1. (010)-oriented Fr₂Al₂Co₅NiF₂₄ surface [Fdd2], from the bulk band edges: ML-HSE06 E_vac − E_VBM 8.9 eV
2. (010)-oriented RbMn₂Cl₅ surface [Cmcm], from the bulk band edges: ML-HSE06 E_vac − E_VBM 7.1 eV
3. (111)-oriented LaNiGa₃O₇ surface [P1̄], from the bulk band edges: ML-r2SCAN+U E_vac − E_VBM 6.1 eV
4. (101̄)-oriented Pd(VO)₂(PO₄)₂ surface [P2₁/c], from the bulk band edges: ML-r2SCAN+U E_vac − E_VBM 6.7 eV